Output of a DFT surrogate for real and hypothetical materials.

C on the N site (C_N) in Ba2VN3 (#64) was studied in ML-r²SCAN with HSE06 band edges (remark: further charges may be stable), where its transition level ε(0/+) measured from the VBM equals 0.44 eV.